Approximate values from a learned model for materials that may not exist (not calculations)

KNbO3/K0.5Na0.5Ta0.75Nb0.25O3 interface, coherently strained to (001)-oriented La0.5Y0.5Al0.25Ga0.75O3 by an ML model of a dielectric-dependent hybrid with spin–orbit coupling (remark: this method failed a lab check) → hole barrier from KNbO3 into K0.5Na0.5Ta0.75Nb0.25O3 0.15 eV